Estimates, from a fitted model

Columns: ML-estimated transverse sound velocity [km/s]; ML-estimated bulk modulus [GPa]; ML-estimated Debye temperature [K]
TbSm2 1.65, 38.4, 160
Sn3P0.7S0.3 1.87, 48.9, 190
Be2.7Sr0.3Sb2 2.63, 61, 320
ZrAl5 4.32, 99, 540
Tb1.34Ca3.66Ge4 2.90, 58, 310
Ga2GeO5 3.53, 135, 520
NiMnSb2 2.42, 75, 270
CuCdAlSe3 2.07, 64, 230
Cu2Ga0.09Ge0.91Se3 2.02, 47.6, 240
Ga0.832In0.168As0.1Sb0.9 2.39, 57, 260
Sr6Ca2Pt9C2O30 2.38, 117, 330
GeTeF10 1.65, 12.5, 200
TiCr2C 4.38, 208, 640
tetragonal Cu0.71Ag0.29InTe2 (I-42d) 1.74, 39.9, 180
Na2MgCl4 2.48, 27.0, 290
Hf1.12Co0.0784Ir0.9016Sb0.9 2.34, 173, 270